Surrogate-model predictions

formula	theory	remark	work of separation [J/m²]
Cu(111) [Fm-3m] grown on TaAs2(10-1) [C2/m]	ML-predicted r2SCAN+rVV10	-	1.98
Pna21 CdP2(100) on P2/c ScTaO4(110)	ML-predicted r2SCAN+rVV10	-	0.48
Re(0001) [P63/mmc] grown on AgSbF6(110) [Ia-3]	ML-predicted r2SCAN+rVV10	this method failed a lab check: work of separation	1.23
LiTl(100) [Pm-3m] grown on CdTe(110) [F-43m]	ML-predicted r2SCAN+rVV10	this method failed a lab check: work of separation	0.91
ZrTe2(0001) [P-3m1] grown on ScNi2(111) [Fd-3m]	ML-predicted r2SCAN+rVV10	-	1.59
CuTe(001) [Pmmn] grown on TbPO4(110) [I41/amd]	ML-predicted r2SCAN+rVV10	this method failed a lab check: work of separation	0.23
PrB6(111) [Pm-3m] grown on Fe3O4(111) [Fd-3m]	ML-predicted r2SCAN+rVV10	-	2.52
CaHCl(001) [P4/nmm] grown on TiNiSn(100) [F-43m]	ML-predicted r2SCAN+rVV10	-	0.36
P4/mmm PdHg(101) on Pnma AlO2H(100)	ML-predicted r2SCAN+rVV10	this method failed a lab check: work of separation	0.36
P63/mmc TlInS2(10-12) on F-43m ZnS(110)	ML-predicted r2SCAN+rVV10	-	0.61
YB6(110) [Pm-3m] grown on TaC(100) [Fm-3m]	ML-predicted r2SCAN+rVV10	-	2.2
HfB12(110) [Fm-3m] grown on Cu2O(110) [Pn-3m]	ML-predicted r2SCAN+rVV10	this method failed a lab check: work of separation	2.66
Sm(0001) [P63/mmc] grown on Cr3C2(101) [Pnma]	ML-predicted r2SCAN+rVV10	-	3.66
Im-3m Cr(100) on Fd-3m YPt2(110)	ML-predicted r2SCAN+rVV10	-	3.47
NbTe2(10-1) [C2/m] grown on Ti5Al2C3(0001) [R-3m]	ML-predicted r2SCAN+rVV10	-	2.21
ScPt3(100) [Pm-3m] grown on LiPd(10-10) [P-6m2]	ML-predicted r2SCAN+rVV10	-	3.49